largely disordered Zr3Os/amorphous ZrO2 stack, with 4.5 interfacial O atoms per nm² by ML-r2SCAN (remark: a learned potential made the glass) -> unrelaxed Wad 4.07 J/m^2
In0.5625Ga0.4375As/In0.125Ga0.875As0.3125Sb0.6875 on InAs0.6875P0.3125(001) by ML-HSE06+SOC (remark: this method failed a lab check) -> CBM of the second layer relative to the first layer 0.48 eV
K1 O6 Sn1 Sr1 Ta1 (F-43m), (100) slab by ML-r2SCAN -> ionisation energy 4.82 eV
BaCO3 (C2/m), (31-1) surface by ML-r²SCAN+rVV10 -> ionisation energy 5.27 eV
Ga3 S8 Si1 Tl3 (P-1) by ML-r²SCAN+rVV10 -> shear elastic modulus 9.6 GPa
NiAl(110) bonded to Pb-terminated PbTiO3(100) by ML-r²SCAN+rVV10 (remark: this method failed a lab check) -> W_sep 0.79 J/m^2
TiVSe4 homobilayer by ML-r²SCAN+rVV10 (remark: this method failed a lab check) -> work of separation W_sep 0.349 J/m^2
Cu1 Sm1 Sn2 (Cmcm) by ML-r²SCAN, quasi-harmonic to first order -> mean linear thermal expansion coefficient at 300 K from r2SCAN 15.3 ppm/°C
Hf1 Ir3 Sn2 (Immm) by ML-r2SCAN -> B0 185 GPa
a-SiO2/a-HfO2 heterostructure with a ternary oxide interlayer of 75 cation% Cs and 25 cation% Pb by ML-r2SCAN (remark: a learned potential made the glass; this method failed a lab check; the HfO2 is largely crystalline) -> ΔVt -1.960 V
Al1 O6 Sr2 Zr1 (Fm-3m), (110) slab by ML-PBEsol -> surface energy per unit area 1.17 J/m^2
VNi3–GaAs(100) interface by ML-r2SCAN -> interfacial energy σ 1.01 J/m^2